{"compound": "K₂Na₂O₅Re", "space_group": "P1̄", "system": "(120) face", "method": "ML-r2SCAN", "VBM depth below vacuum [eV]": 1.71}